# Approximate values from a learned model for real and hypothetical materials (not simulated directly)

At the ML-HSE06 level, a SrCa$_{2}$Nb$_{2}$O$_{8}$(01$\bar{1}$2) slab (space group R$\bar{3}$) (from the bulk band edges) shows an ionization potential of 7.10 eV. At the ML-HSE06 level, a BaGa$_{2}$Si$_{4}$P$_{2}$O$_{9}$(10$\bar{1}$0) slab (space group P$\bar{3}$) (from the bulk band edges) shows an ionization potential of 6.71 eV. According to ML-HSE06, an AlSiSe$_{3}$(0001) slab (space group P$\bar{3}$1m) (from the bulk band edges) has an ionization potential of 6.39 eV. According to ML-r²SCAN, an Er$_{2}$O$_{2}$S(103) slab (space group I4/mmm) (from the bulk band edges) (remark: 4f levels left out) has an ionization potential of 5.06 eV. At the ML-r²SCAN level, a Rb$_{2}$Pb(CO)$_{4}$(001) slab (space group Imma) (from the bulk band edges) shows an ionization potential of 4.68 eV. According to ML-r²SCAN+rVV10, a CsAuI$_{3}$(101) slab (space group I4/mmm) (from the bulk band edges) has an ionization potential of 5.77 eV. According to ML-HSE06, a Ba$_{3}$AuS$_{4}$Br(100) slab (space group Pnma) (from the bulk band edges) has an ionization potential of 5.65 eV. At the ML-HSE06 level, a Rb$_{2}$OsO$_{2}$Cl$_{4}$(001) slab (space group C2/m) (from the bulk band edges) shows an ionization potential of 6.60 eV. At the ML-r²SCAN level, a LuOBr(001) slab (space group P4/nmm) (from the bulk band edges) shows an ionization potential of 7.40 eV. According to ML-r²SCAN, the (010) surface of ZnTaNbO6 (space group P21212) (from the bulk band edges) has an ionization potential of 8.01 eV. At the ML-r²SCAN level, a Sc$_{2}$Te$_{2}$S$_{2}$O$_{13}$($\bar{1}$11) slab (space group P$\bar{1}$) (from the bulk band edges) shows an ionization potential of 7.66 eV. At the ML-HSE06 level, a Ca$_{2}$P$_{2}$S$_{6}$(010) slab (space group P2$_{1}$/c) (from the bulk band edges) shows an ionization potential of 7.02 eV. According to ML-r²SCAN, a Ba$_{2}$ZnWO$_{6}$(101) slab (space group I4/mmm) (from the bulk band edges) has an ionization potential of 4.91 eV. According to ML-HSE06, an InSb(110) slab (space group F$\bar{4}$3m) (from the bulk band edges) has an ionization potential of 4.81 eV. At the ML-HSE06 level, a (20$\bar{1}$) slab of Sr$_{2}$O(SO$_{4}$) (space group C2/m) (from the bulk band edges) shows an ionization potential of 5.85 eV. At the ML-r²SCAN level, a BaSr$_{2}$Br$_{6}$(10$\bar{1}$1) slab (space group P$\bar{3}$1m) (from the bulk band edges) shows an ionization potential of 7.43 eV. At the ML-r²SCAN level, a WN$_{2}$(10$\bar{1}$0) slab (space group P6) (from the bulk band edges) shows an ionization potential of 5.95 eV. At the ML-HSE06 level, a K$_{3}$PO$_{4}$(100) slab (space group P2$_{1}$3) (from the bulk band edges) shows an ionization potential of 5.13 eV. At the ML-HSE06 level, a SiC$_{3}$(211) slab (space group F$\bar{4}$3m) (from the bulk band edges) shows an ionization potential of 6.51 eV. At the ML-r²SCAN level, a CsBaPaO$_{4}$(100) slab (space group I4mm) (from the bulk band edges) shows an ionization potential of 3.84 eV. At the ML-r²SCAN+U level, a Be$_{3}$NiO$_{4}$(10$\bar{1}$1) slab (space group R$\bar{3}$c) (from the bulk band edges) shows an ionization potential of 6.40 eV. At the ML-HSE06 level, a BaCu$_{2}$O$_{4}$(101) slab (space group I4$_{1}$/a) (from the bulk band edges) shows an ionization potential of 4.94 eV. According to ML-r²SCAN+rVV10, a CuCoZrS$_{4}$(011) slab (space group Imma) (from the bulk band edges) has an ionization potential of 4.82 eV. At the ML-HSE06 level, the (30-1) surface of LaBi3Te6 (space group C2/m) (from the bulk band edges) shows an ionization potential of 5.42 eV.